| Compound | Symmetry | Theory | Vibrational free energy at 200 K [meV/atom] |
|---|---|---|---|
| tetragonal Sr<sub>2</sub>BiBr | No. 141 | ML-r2SCAN+rVV10 | -27.7 |
| SrCeMgRuO6 | Pc | ML-r2SCAN meta-GGA | 48.6 |